Predictions of a model fitted to DFT for real and hypothetical materials (not simulated directly):

[ML-r2SCAN+rVV10] cubic SiC2N4 (110) on a cubic Li2S (111) substrate (remark: this method failed a lab check): interfacial work of separation = 0.20 J m-2